MgCaHf(PO₄)₂F₂ (P1̄) was studied in ML-r2SCAN+U, where its electron effective mass m* equals 3.8 m_e.
Within ML-r2SCAN+U, AgGdCl₄ (C2/c) is found to have an electron effective mass m* of 18.6 m_e.
Within ML-r2SCAN+rVV10, ZnIn2Hg4Cl12 (P21) is found to have an electron effective mass m* of 0.73 m_e.
K₃TlF₆ (R3̄) was studied in ML-r2SCAN+rVV10, where its electron effective mass m* equals 0.94 m_e.
Within ML-r2SCAN+rVV10, BaMg₂P₂WO₁₁ (Immm) is found to have an electron effective mass m* of 4.0 m_e.
Within ML-DFT (r2SCAN), RaTa₂O₆ (P2₁/c) is found to have an electron effective mass m* of 1.36 m_e.
Rb5YMo4O16 (I41/a) was studied in ML-DFT (r2SCAN), where its electron effective mass m* equals 4.2 m_e.
Within ML-r2SCAN+U, CuRuTaO6 (Pc) is found to have an electron effective mass m* of 2.59 m_e.
Within ML-r2SCAN+rVV10, Tl2MgTe2 (Ibam) is found to have an electron effective mass m* of 0.35 m_e.
Within ML-r2SCAN+rVV10, C10H14MnO9 (P3) is found to have an electron effective mass m* of 10.7 m_e.
Within ML-HSE06 + SOC, ZnGaGeAs3 (Cm) is found to have an electron effective mass m* of 0.082 m_e.
Within ML-r2SCAN+U, CuAuCrO₅ (R3̄) is found to have an electron effective mass m* of 2.07 m_e.
Within ML-r2SCAN+U, VAs₂O₆ (P2₁) is found to have an electron effective mass m* of 6.4 m_e.
Be₂PbSiN₄ (I4̄) was studied in ML-HSE06 with spin-orbit coupling where it matters, over all directions, where its electron effective mass m* equals 0.35 m_e.
Rb3SnPSe7 (P-1) was studied in ML-r2SCAN+rVV10, where its electron effective mass m* equals 1.54 m_e.
Rb₃CoH₆ (Fm3̄m) was studied in ML-DFT (r2SCAN), where its electron effective mass m* equals 0.89 m_e.